Surrogate-model predictions

Pm-3m LaZn(111) on Fd-3m ZrW2(111) by estimated r²SCAN+rVV10 => work of separation W_sep 4 J/m²
Im-3m Li(100) on P43212 Y2Ge2O7(001) by estimated r²SCAN+rVV10 (remark: this method failed a lab check: work of separation) => work of separation W_sep 1.2 J/m²
Ti₃SiC₂(0001) (P6₃/mmc) on a GeTe(111) (Fm3̄m) substrate by estimated r²SCAN+rVV10 (remark: this method failed a lab check: work of separation) => work of separation W_sep 3.1 J/m²
Co(110) (Fm3̄m) on a NiAs(101̄0) (P6₃/mmc) substrate by estimated r²SCAN+rVV10 => work of separation W_sep 3.1 J/m²
FePd(001) (P4/mmm) on a SrN₂O₆(100) (Pa3̄) substrate by estimated r²SCAN+rVV10 (remark: this method failed a lab check: work of separation) => work of separation W_sep 3.8 J/m²
Pm-3m TiRu(111) on R-3c PrAlO3(01-12) by estimated r²SCAN+rVV10 (remark: this method failed a lab check: work of separation) => work of separation W_sep 2.1 J/m²
V₃Si(111) (Pm3̄n) on a C(111) (Fd3̄m) substrate by estimated r²SCAN+rVV10 (remark: this method failed a lab check: work of separation) => work of separation W_sep 5.8 J/m²
MoTe₂(001) (P2₁/m) on a PtS₂(0001) (P3̄m1) substrate by estimated r²SCAN+rVV10 (remark: this method failed a lab check: work of separation) => work of separation W_sep 0.3 J/m²
CuAl2-type Ta₂Si(101)–Fe(110) interface by estimated r²SCAN+rVV10 (remark: this method has passed no lab check, and failed one on pairs that react) => work of separation W_sep 4.6 J/m²
AlB₂(0001) (P6/mmm) on a K₂Pt(111) (Fm3̄m) substrate by estimated r²SCAN+rVV10 (remark: this method failed a lab check: work of separation) => work of separation W_sep 0.8 J/m²
P63/mmc Zr(10-11) on Pm-3m TiTc(111) by estimated r²SCAN+rVV10 => work of separation W_sep 4.6 J/m²
PdCu₃(100) (Pm3̄m) on a MgSc₂S₄(100) (Fd3̄m) substrate by estimated r²SCAN+rVV10 (remark: this method failed a lab check: work of separation) => work of separation W_sep 1.5 J/m²
I41/amd Sn(100) on F-43m NiMnSb(110) by estimated r²SCAN+rVV10 => work of separation W_sep 1.5 J/m²
VTc(110) (Pm3̄m) on a SiC(110) (F4̄3m) substrate by estimated r²SCAN+rVV10 (remark: this method failed a lab check: work of separation) => work of separation W_sep 5 J/m²
Rh(111) (Fm3̄m) on a BaWO₄(101) (I4₁/a) substrate by estimated r²SCAN+rVV10 (remark: this method failed a lab check: work of separation) => work of separation W_sep 0.7 J/m²
R-3 MnTiO3(0001) on P63/mmc MgMoN2(0001) by estimated r²SCAN+rVV10 => work of separation W_sep 2.9 J/m²
Pm-3m ScPt3(111) on Fm-3m LaBi(100) by estimated r²SCAN+rVV10 => work of separation W_sep 2.1 J/m²
Cu₂GeTe₃(010) (Imm2) on a NaF(100) (Fm3̄m) substrate by estimated r²SCAN+rVV10 (remark: this method failed a lab check: work of separation) => work of separation W_sep 0.2 J/m²
WB(001) (I4₁/amd) on a ScSb(100) (Fm3̄m) substrate by estimated r²SCAN+rVV10 => work of separation W_sep 1.8 J/m²
Fe₄N(100) (Pm3̄m) on a Ni₂Si(001) (Pnma) substrate by estimated r²SCAN+rVV10 => work of separation W_sep 4.6 J/m²
Cu(111) (Fm3̄m) on a PtGe(011) (Pnma) substrate by estimated r²SCAN+rVV10 => work of separation W_sep 2.4 J/m²
Ru₂B₃(101̄2) (P6₃/mmc) on a PtF₄(110) (Fdd2) substrate by estimated r²SCAN+rVV10 (remark: this method failed a lab check: work of separation) => work of separation W_sep 2.5 J/m²
Ru-ended caesium chloride-type RuSi(111)–Sb(0001) interface by estimated r²SCAN+rVV10 (remark: this method has passed no lab check, and failed one on pairs that react) => work of separation W_sep 1.9 J/m²
Fe₄N(110) (Pm3̄m) on a Pd₃Te₂(010) (Cmcm) substrate by estimated r²SCAN+rVV10 => work of separation W_sep 3.2 J/m²
Cmcm ScSi(010) on I4/m Ti5Te4(110) by estimated r²SCAN+rVV10 => work of separation W_sep 1.3 J/m²
ThSe(100) (Fm3̄m) on a Co₂AlSi₂(011̄1) (P3̄m1) substrate by estimated r²SCAN+rVV10 => work of separation W_sep 2.1 J/m²
Cu(110) (Fm3̄m) on a Ti₃AlC(100) (Pm3̄m) substrate by estimated r²SCAN+rVV10 => work of separation W_sep 3.2 J/m²
SnSe(100) (Pnma) on a Ga₄GeO₈(001) (C2/m) substrate by estimated r²SCAN+rVV10 => work of separation W_sep 0.5 J/m²
ScNi₂(111) (Fd3̄m) on a CrB₄(001) (Pnnm) substrate by estimated r²SCAN+rVV10 => work of separation W_sep 4.4 J/m²
P6/mmm LaCu2(0001) on F-43m AlP(110) by estimated r²SCAN+rVV10 (remark: this method failed a lab check: work of separation) => work of separation W_sep 1.8 J/m²
TiAl-ended antiperovskite-type Ti₃AlC(001)–Sr(001) interface by estimated r²SCAN+rVV10 (remark: this method has passed no lab check, and failed one on pairs that react) => work of separation W_sep 1.3 J/m²
YPt₂(111) (Fd3̄m) on a Zr(101̄0) (P6₃/mmc) substrate by estimated r²SCAN+rVV10 => work of separation W_sep 4.4 J/m²